Within ML-r²SCAN+rVV10 with HSE06 band edges, a substitutional carbon impurity at the selenium site in HfSe₃ (hafnium triselenide) (No. 11) (remark: further charges may be stable) is found to have a transition level above valence band (0/-1) of 0.65 eV. Within ML-DD-RSH-CAM, Br on S's site in AgMg2GaS4 (I-42m) (remark: further charges may be stable) is found to have a transition level above valence band (0/-1) of 3.68 eV. Within ML-DD-RSH-CAM, a substitutional gallium impurity at the arsenic site in BaZnAsF (No. 129) (remark: further charges may be stable) is found to have a transition level above valence band (0/-1) of 1.03 eV. Within ML-r²SCAN+rVV10 with HSE06 band edges, a substitutional lithium impurity at the mercury site in HgGa₂Se₄ (mercury selenogallate) (No. 82) (remark: further charges may be stable) is found to have a transition level above valence band (0/-1) of 0.14 eV. Sn on In's site in InGa2Sb3 (Cc) was studied in ML-r²SCAN+rVV10 with HSE06 band edges (remark: further charges may be stable), where its transition level above valence band (0/-1) equals 0.89 eV. A substitutional antimony impurity at the mercury site in Hg₂SeS (No. 4) was studied in ML-r²SCAN+rVV10 with HSE06 band edges (remark: further charges may be stable), where its transition level above valence band (0/-1) equals 1.35 eV. A substitutional lithium impurity at the zinc site in HgZn₃Te₄ (No. 31) was studied in ML-HSE06 hybrid DFT (remark: further charges may be stable), where its transition level above valence band (0/-1) equals 0.04 eV. A substitutional carbon impurity at the oxygen site in AgGaO₂ (silver gallate) (No. 166) was studied in ML-r²SCAN with HSE06 band edges (remark: further charges may be stable), where its transition level above valence band (0/-1) equals 1.72 eV. A niobium self-interstitial in RbSbNbF₃ (No. 2) was studied in ML-HSE06 hybrid DFT (remark: further charges may be stable), where its transition level above valence band (0/-1) equals 0.98 eV. Nitrogen at a substitutional site in Se (elemental selenium) (No. 152) was studied in ML-HSE06 hybrid DFT (remark: further charges may be stable), where its transition level above valence band (0/-1) equals 0.63 eV. A tellurium antisite on the antimony site in Sb₃AsTe₆ (No. 11) was studied in ML-DD-RSH-CAM (remark: further charges may be stable), where its transition level above valence band (0/-1) equals 0.17 eV. Within ML-HSE06 hybrid DFT, a substitutional chromium impurity at the tin site in MgSnN₂ (magnesium tin nitride) (No. 122) (remark: further charges may be stable) is found to have a transition level above valence band (0/-1) of 2.27 eV. Within ML-r²SCAN with HSE06 band edges, a substitutional aluminum impurity at the zinc site in Zn₂CaWO₆ (No. 12) (remark: further charges may be stable) is found to have a transition level above valence band (0/-1) of 4.17 eV. Within ML-r²SCAN with HSE06 band edges, a substitutional nitrogen impurity at the oxygen site in Bi₆Ti₃TeO₁₈ (No. 1) (remark: further charges may be stable) is found to have a transition level above valence band (0/-1) of 1.48 eV. Within ML-HSE06 hybrid DFT, As on O's site in BaGa4O7 (Pmn21) (remark: further charges may be stable) is found to have a transition level above valence band (0/-1) of 2.82 eV. A substitutional silicon impurity at the arsenic site in BiAsTe₃ (No. 62) was studied in ML-r²SCAN with HSE06 band edges (remark: further charges may be stable), where its transition level above valence band (0/-1) equals 0.39 eV. A substitutional lithium impurity at the cadmium site in Cd₄SeS₃ (No. 160) was studied in ML-r²SCAN+rVV10 with HSE06 band edges (remark: further charges may be stable), where its transition level above valence band (0/-1) equals 0.12 eV. A substitutional lutetium impurity at the magnesium site in MgZrN₂ (No. 166) was studied in ML-DD-RSH-CAM (remark: further charges may be stable), where its transition level above valence band (0/-1) equals 2.49 eV. A substitutional selenium impurity at the nitrogen site in YAl₃N₄ (No. 8) was studied in ML-HSE06 hybrid DFT (remark: further charges may be stable), where its transition level above valence band (0/-1) equals 3.47 eV. Pd vacancy in PdP2 (C2/c) was studied in ML-HSE06 hybrid DFT (remark: further charges may be stable), where its transition level above valence band (0/-1) equals 0.22 eV. Within ML-r²SCAN with HSE06 band edges, a phosphorus antisite on the magnesium site in Mg₃Co₂Sn₃As₂P₈ (No. 1) (remark: further charges may be stable) is found to have a transition level above valence band (0/-1) of 0.97 eV. Within ML-r²SCAN with HSE06 band edges, a missing iodine atom in Ba₂HOI (No. 156) (remark: further charges may be stable) is found to have a transition level above valence band (0/-1) of 4.03 eV. Within ML-r²SCAN with HSE06 band edges, interstitial F in Cu2MnF6 (C2/m) (remark: further charges may be stable) is found to have a transition level above valence band (0/-1) of 1.32 eV. A substitutional cobalt impurity at the zinc site in LaZnPO (No. 129) was studied in ML-HSE06 hybrid DFT (remark: further charges may be stable), where its transition level above valence band (0/-1) equals 0.88 eV. Li on Hg's site in Na2HgO2 (I4/mmm) was studied in ML-HSE06 hybrid DFT (remark: further charges may be stable), where its transition level above valence band (0/-1) equals 1.32 eV. Within ML-r²SCAN with HSE06 band edges, a substitutional magnesium impurity at the gallium site in GaAl₃As₄ (No. 215) (remark: further charges may be stable) is found to have a transition level above valence band (0/-1) of 0.07 eV. Within ML-r²SCAN+rVV10 with HSE06 band edges, a missing cesium atom in CsBrSe₃ (No. 14) (remark: further charges may be stable) is found to have a transition level above valence band (0/-1) of 0.35 eV. Within ML-HSE06 hybrid DFT, a missing phosphorus atom in CdSnP₂ (cadmium tin diphosphide) (No. 122) (remark: further charges may be stable) is found to have a transition level above valence band (0/-1) of 0.84 eV. A missing oxygen atom in La₂As₄O₉ (No. 2) was studied in ML-r²SCAN with HSE06 band edges (remark: further charges may be stable), where its transition level above valence band (0/-1) equals 3.49 eV. Within ML-HSE06 hybrid DFT, Co on Zn's site in Zn3SeS2 (Cc) (remark: further charges may be stable) is found to have a transition level above valence band (0/-1) of 2.59 eV. A substitutional lithium impurity at the strontium site in double perovskite Sr₂YSbO₆ was studied in ML-r²SCAN with HSE06 band edges (remark: further charges may be stable), where its transition level above valence band (0/-1) equals 1.12 eV. Within ML-r²SCAN with HSE06 band edges, C on P's site in GaP (F-43m) (remark: further charges may be stable) is found to have a transition level above valence band (0/-1) of 0.04 eV.